{"formula": "VRh3 on β-Ga2O3(-201)", "xc": "ML-r²SCAN", "interfacial energy [J m-2]": 1.71}
{"formula": "Al3Sc (111) in contact with SnO2-terminated BaSnO3 (001)", "xc": "ML-r2SCAN+rVV10", "remark": "this method failed a lab check", "ideal work of separation [J m-2]": 2.12}
{"formula": "orthorhombic CrPb3O6", "sg": "Cmc2_1, orthorhombic", "xc": "ML-PBEsol", "bulk modulus B [GPa]": 36.1}
{"formula": "orthorhombic MnSiAl(130) surface", "sg": "Cmcm, orthorhombic", "xc": "ML-r²SCAN", "γ_surf [J m-2]": 1.58}
{"formula": "Hf0.79Zr0.12Si0.05Al0.04O1.98 glass", "xc": "ML-r2SCAN with HSE06's shift", "remark": "a learned potential made the glass; this method failed a lab check", "predicted optical gap E_opt from Tauc extrapolation [eV]": 5.43}
{"formula": "hexagonal SnRhTb", "sg": "P-62m, hexagonal", "xc": "ML-r²SCAN", "intrinsic resistivity at 300 K [μΩ·cm]": 64}
{"formula": "Ge0.84Bi0.16O1.92 glass", "xc": "ML-r²SCAN", "remark": "a learned potential made the glass", "static dielectric constant": 7.8}
{"formula": "trigonal ZrLaSbO6", "sg": "P312, trigonal", "xc": "ML-PBE0", "total (electronic + ionic) dielectric constant": 17.5}
{"formula": "Ca3Sc2O6", "sg": "I4/mmm", "xc": "ML-HSE06", "electronic part of the relative permittivity (ε_el)": 3.59}
{"formula": "Ti3Bi6As3Pd26", "sg": "P2/m", "xc": "ML-r²SCAN", "shear modulus of elasticity [GPa]": 33.3}
{"formula": "InAl2N3", "sg": "Cmc21", "case": "(100) surface", "xc": "ML-LDA", "γ_surf [J m-2]": 2.16}
{"formula": "inverse spinel magnesium gallate", "sg": "P4_122, tetragonal", "case": "neutral oxygen-site vacancy, O-rich", "xc": "ML-r²SCAN", "formation enthalpy [eV]": 5.28}
{"formula": "triclinic La3P4Au3Se3O13", "sg": "P1, triclinic", "xc": "ML-r2SCAN+rVV10", "bulk modulus B [GPa]": 58}
{"formula": "hexagonal GaYB4(11-24) surface", "sg": "P6/mmm, hexagonal", "xc": "ML-r²SCAN", "γ_surf [J m-2]": 1.58}
{"formula": "tetragonal ErW(CN)8·4H2O(001) surface", "sg": "P4/nmm, tetragonal", "case": "from the bulk band edges", "xc": "ML-HSE06", "remark": "4f levels left out", "ionization energy [eV]": 6.46}
{"formula": "NiBr2 (0001)/cubic ZnS (110), fit 3", "xc": "ML-r2SCAN+rVV10 with HSE06 band edges", "VBO (NiBr2 relative to ZnS) [eV]": -0.53}
{"formula": "a-SiO2/(Pr,Ge)O_x/a-HfO2 (Pr:Ge = 75:25 in the interlayer)", "xc": "ML-r²SCAN", "remark": "a learned potential made the glass; this method failed a lab check; the HfO2 is largely crystalline", "threshold voltage shift [V]": -0.486}
{"formula": "rhombohedral Ti4VP6O24", "sg": "R-3, rhombohedral", "xc": "ML-r2SCAN+U", "bulk modulus B [GPa]": 113}
{"formula": "SbAs4IrSe5", "sg": "P21/c", "case": "(001) surface", "xc": "ML-r2SCAN+rVV10", "γ_surf [J m-2]": 0.24}
{"formula": "monoclinic Zn3Ag6Mg2", "sg": "C2/m, monoclinic", "xc": "ML-r²SCAN", "intrinsic resistivity at 300 K [μΩ·cm]": 6.9}
{"formula": "orthorhombic AlCr3", "sg": "Pca2_1, orthorhombic", "case": "vacancy-mediated chromium self-diffusion, path: the easiest", "xc": "ML-r2SCAN on a learned potential's paths", "migration barrier [eV]": 1.11}
{"formula": "tetragonal Mg3SiO5", "sg": "I4/mcm, tetragonal", "xc": "ML-r2SCAN+rVV10", "formation enthalpy [eV per atom]": -3.02}
{"formula": "Hg0.4375Zn0.5625S0.875Te0.125/AlxGa1−xSb (x = 0.0625), coherently strained to (001)-oriented InAs0.6875P0.3125", "xc": "ML-HSE06+SOC", "remark": "this method failed a lab check", "CBO (Al0.0625Ga0.9375Sb relative to Hg0.4375Zn0.5625S0.875Te0.125) [eV]": 0.88}
{"formula": "AgCuZnSnSe4", "sg": "I-4", "case": "interstitial H", "xc": "ML-HSE06", "remark": "further charges may be stable", "ε(+1/0) − E_v [eV]": 0.72}